Machine-learning estimates (not simulated directly)

ML-r2SCAN+rVV10 run on a-Sb32Se10S58 (remark: a learned potential made the glass) finished: mass density (ρ) = 3.99 g/cm³
ML-r2SCAN+rVV10 run on Mg15Sn16GeP32 in I-4, at 300 K finished: phonon thermal conductivity of the isotopically pure crystal = 9.1 W m-1 K-1
ML-r2SCAN meta-GGA run on amorphous 65.3Al2O3·30.5SiO2·4.2La2O3 (remark: a learned potential made the glass) finished: zero-frequency dielectric constant = 8.6
ML-r2SCAN+rVV10 with HSE06 band edges run on CaIn2P2(0001) (P63/mmc) covered by CaCd2As2(0001) (P-3m1) finished: valence band offset Ev(CaCd2As2) − Ev(CaIn2P2) = -0.27 eV
ML-r2SCAN meta-GGA run on cesium cobalt oxide (Cs3CoO3) in P-1, #2 finished: G-modulus = 9.5 GPa
ML-r2SCAN with hybrid band edges run on MgO/1L WS2 stack (remark: a learned potential made the glass; this method failed a lab check) finished: conduction band offset (CBO, MgO relative to WS2) = 2.62 eV
ML-r2SCAN meta-GGA run on Ti3VC3N in Pm-3m, #221 finished: plasma frequency = 4.32 eV
ML-r2SCAN meta-GGA run on RhPd2Ga8 in C2/m, Ga and Rh on each other's sites, charge: 0 finished: close anti-site pair energy = 1.04 eV
ML-r2SCAN+rVV10 run on yttrium zinc arsenide (YZn3As3) in P63/mmc, #194 finished: G-modulus = 41.4 GPa
ML-r2SCAN with HSE06 band edges run on BeO in P63mc, interstitial H, in the growth that favours it most (remark: further charges may be stable) finished: defect formation energy with EF halfway between the VBM and CBM = 3.75 eV
ML-r2SCAN meta-GGA run on KLiSi2O5 (100) surface in P21, #4, from the bulk band edges finished: VBM depth below vacuum = 5.01 eV
ML-r2SCAN meta-GGA run on NaRh(SO4)2 in C2/m, #12 finished: εs = 6.9
ML-r2SCAN with HSE06 band edges run on lithium orthotantalate in C2/c, #15, F_O center (remark: further charges may be stable) finished: donor level (+/0) above Ev = 4.79 eV
ML-r2SCAN meta-GGA run on CaMg3Rh2 intermetallic in P6/mmm, #191 finished: plasma frequency = 4.09 eV
ML-r2SCAN+rVV10 run on a-Si0.52B0.48O0.557N0.802 (remark: a learned potential made the glass) finished: tensile modulus = 129 GPa
ML-r2SCAN+rVV10 with HSE06 band edges run on Au(001) deposited on Bi2O3(−101) (bismite type) finished: Ec − EF at the interface = 1.91 eV